Estimated by a model fitted to DFT

With estimated hybrid DFT (HSE06), we obtain for Mn migration by the interstitial mechanism in ZnSe in F-43m (zinc-blende, charge +2) a migration barrier of 0.62 eV.
With surrogate DFT (r2SCAN), we obtain for diffusion of interstitial Pd in tetragonal HfSiO₄ (hafnium silicate) in I4₁/amd, No. 141 (zircon-type, 3+ charge state) a migration barrier of 0.99 eV.
With ML-estimated hybrid DFT (HSE06), we obtain for the (Zn_Ga + Ag_Ga) complex in CuAu-type In₀.₅Ga₀.₅As (alloy in an ordered configuration) an association energy (> 0 is attractive) for Fermi level at the valence band maximum of 0.14 eV.
With estimated hybrid DFT (HSE06), we obtain for the (Ta_In + Se_O) complex in c-indium oxide (remark: shallow levels aren't counted) a transition level (4+/2+) above Ev of 0.75 eV.
Calculations on diffusion of interstitial Mn in hexagonal AlN (aluminum nitride) in P6₃mc, No. 186 (wurtzite, 1+ charge state) with estimated DFT (r2SCAN) yield a migration barrier of 2.65 eV.
Calculations on the (Sc_In + As_In) complex in zinc-blende indium phosphide with ML-estimated hybrid DFT (HSE06) yield an association energy (> 0 is attractive) for (As_In–Sc_In)⁺ formed from As_In⁺ + Sc_In⁰ of 0.07 eV.
Calculations on diffusion of interstitial Se in cubic GaP (gallium phosphide) in F4̄3m, No. 216 (zinc-blende, neutral charge state) with estimated DFT (r2SCAN) yield a migration barrier of 1.04 eV.
Calculations on the (Cuᵢ + Ta_Mo) complex in 2H-molybdenum disulfide in P6₃/mmc, No. 194 with ML-hybrid DFT (HSE06) yield an association energy (> 0 is attractive) for (Ta_Mo–Cuᵢ)⁰ formed from Ta_Mo⁻ + Cuᵢ⁺ of 0.51 eV.